# Learned estimates of DFT results for materials that may not exist (not calculations)

With ML-r²SCAN, we obtain for Ga7Nb2ScHf3 in P-6m2, No. 187 a bulk modulus of 131 GPa.
With ML-r²SCAN, we obtain for Hf4Sc2SrS12 in P-31m, No. 162 an ε_elec from r2SCAN of 6.08.
Calculations on Ba3Sr4Ca3La2Te12 in I-43m with ML-r2SCAN+rVV10 yield a predicted band gap of 0.00 eV.
With ML-r²SCAN, we obtain for IrRhAs in Pnma, No. 62 a predicted band gap of 0.00 eV.
Calculations on YNb3N6 in Fdd2 (temperature: 300) with ML-r²SCAN yield an isotopically pure average lattice thermal conductivity at 300 K (r2SCAN, BTE) of 4.5 W/(m·K).
Calculations on antisite P on the Mg sublattice in chalcopyrite MgGeP2 with ML-HSE (remark: further charges may be stable) yield an E(+/0) - E_VBM of 1.25 eV.
Calculations on the junction between InAlAs (In fraction 0.5) and In0.25Ga0.75As0.25Sb0.75 on InP(110) with ML-HSE06 + SOC (remark: this method failed a lab check) yield a conduction band offset Ec(In0.25Ga0.75As0.25Sb0.75) − Ec(In0.5Al0.5As) of 0.05 eV.
With ML-r2SCAN+rVV10 with HSE06 band edges, we obtain for a SrZrO3(010) (Pnma)/RbNdS2(10-11) (R-3m) stack, fit 2 (remark: 4f levels left out) a valence band offset Ev(SrZrO3) − Ev(RbNdS2) of -1.33 eV.
With ML-r2SCAN, quasi-harmonic to first order, we obtain for InSiGe3P4 in C2/c an αV/3 at 300 K (r2SCAN) of 6.5 10⁻⁶/K.
Calculations on Hf3Ge2/GaSb(100) with ML-r²SCAN yield an energy per unit interface area of 0.71 J m-2.
Calculations on the 4H-SiC–Ta0.7In0.3O2.2 interface with ML-r2SCAN with hybrid band edges (remark: a learned potential made the glass; this method failed a lab check) yield a conduction band offset (Ta0.7In0.3O2.2 relative to 4H-SiC) of 0.05 eV.
Calculations on CrMoAs2 in Pmn2_1, No. 31 with ML-r²SCAN yield a ΔHf of -0.30 eV/atom.